Machine-learning estimates, not calculations

Task: estimate the estimated r2SCAN+rVV10 result for orthorhombic Ta<sub>5</sub>B<sub>6</sub>(010) covered by orthorhombic BaAg<sub>2</sub>(011).
Answer: work of separation 2.22 J/m2

Task: estimate the estimated r2SCAN+rVV10 result for cubic SnF<sub>3</sub>(111) covered by tetragonal Pt<sub>2</sub>Si(101) (remark: this method failed a lab check: work of separation).
Answer: work of separation 0.52 J/m2

Q: What does estimated r2SCAN+rVV10 give for W(110)/litharge-type PbO(001) (remark: this method failed a lab check: a work of adhesion's change between two substrates)?
A: The work of separation is 0.89 J/m2.

Task: estimate the estimated r2SCAN+rVV10 result for P63/mmc CuS(0001) on Pm-3m ErMg(110).
Answer: work of separation 3.43 J/m2

Task: estimate the estimated r2SCAN+rVV10 result for orthorhombic Nb<sub>2</sub>B<sub>3</sub>(010) covered by orthorhombic Ti<sub>3</sub>B<sub>4</sub>(001).
Answer: work of separation 6.12 J/m2

Q: What does estimated r2SCAN+rVV10 give for monoclinic LaNbO<sub>4</sub>(010) covered by orthorhombic PtSi(100) (remark: this method failed a lab check: work of separation)?
A: The work of separation is 1.06 J/m2.

Task: estimate the estimated r2SCAN+rVV10 result for rhombohedral Ga<sub>2</sub>O<sub>3</sub>(0001) covered by cubic GeTe(111).
Answer: work of separation 0.86 J/m2

Task: estimate the estimated r2SCAN+rVV10 result for Pm-3m HfRu(110) on Fm-3m Xe(110) (remark: this method failed a lab check: work of separation).
Answer: work of separation 0.18 J/m2

Q: What does estimated r2SCAN+rVV10 give for rhombohedral Ba<sub>3</sub>As<sub>2</sub>O<sub>8</sub>(0001) covered by cubic Rb<sub>2</sub>Se(111)?
A: The work of separation is 0.79 J/m2.

Q: What does estimated r2SCAN+rVV10 give for I4/mcm CoSn2(101) on I4/mmm Ba2SnO4(001) (remark: this method failed a lab check: work of separation)?
A: The work of separation is 0.67 J/m2.

Task: estimate the estimated r2SCAN+rVV10 result for cubic ThRh<sub>3</sub>(111) covered by hexagonal V<sub>2</sub>AlC(0001).
Answer: work of separation 5.04 J/m2

Q: What does estimated r2SCAN+rVV10 give for cubic Rh(100) covered by orthorhombic Ga(001)?
A: The work of separation is 4.36 J/m2.